compound, symmetry, functional, bulk modulus under hydrostatic loading [GPa]
AgCr4Mg12Na2Se20, "I-42m, #121", ML-DFT (r2SCAN), 51
Hg2S6TlUZn, "P212121, #19", ML-r2SCAN+rVV10, 30
K4O5S, "P21/m, #11", ML-DFT (r2SCAN), 26
Ba5U8Mo2O27, Immm, ML-r2SCAN+U, 135
LaTaVGaO6, P-1, ML-r2SCAN+U, 131
AuSrZr, "P4/nmm, #129", ML-DFT (r2SCAN), 50
CaThV2O8, I-4m2, ML-DFT (r2SCAN), 122
Al9CrNi6Ta13, "R-3, #148", ML-DFT (r2SCAN), 185
CaGa2As2O7, R32, ML-DFT (r2SCAN), 70
CoF6Ni2, "R3, #146", ML-r2SCAN+U, 87
CoNb8O9, Pmmm, ML-DFT (r2SCAN), 247
O7P2Rb2Sr, "P-1, #2", ML-DFT (r2SCAN), 38
Ga6YZn2, "P6/mmm, #191", ML-DFT (r2SCAN), 68
Al4CuPtSc2, "Amm2, #38", ML-DFT (r2SCAN), 113
MgPd6Pt5, "Cmmm, #65", ML-DFT (r2SCAN), 207
AlGaNi, "Cmcm, #63", ML-DFT (r2SCAN), 127
CGeHf2, "P63/mmc, #194", ML-DFT (r2SCAN), 165
Ba2TiTeAu4S8, P2/m, ML-r2SCAN+rVV10, 36
NNb3O7Sr, "Cm, #8", ML-DFT (r2SCAN), 122
B3GeN, "Cmcm, #63", ML-DFT (r2SCAN), 162
Hf2NiP4, "P-4m2, #115", ML-DFT (r2SCAN), 146
FeSc2Zn, "P4/mmm, #123", ML-DFT (r2SCAN), 75
B4Ca2Cu5, "Fmmm, #69", ML-DFT (r2SCAN), 118
Mg5Rh16Ru4W15, "P4/mmm, #123", ML-DFT (r2SCAN), 249
Tl2ZnBr4, P21, ML-r2SCAN+rVV10, 17
Mo2NiSc, "Immm, #71", ML-DFT (r2SCAN), 172
Zn6Po2OSr, Fm-3m, ML-DFT (r2SCAN), 56
AgLa4OSe2, "P2/m, #10", ML-r2SCAN+rVV10, 70
PdPt2Sn4, C2/m, ML-DFT (r2SCAN), 109
Mn3O13P3, "P21/m, #11", ML-r2SCAN+U, 71
Ba2CdNi, "P4/mmm, #123", ML-DFT (r2SCAN), 25
InRh2SbV2, "I-42d, #122", ML-DFT (r2SCAN), 154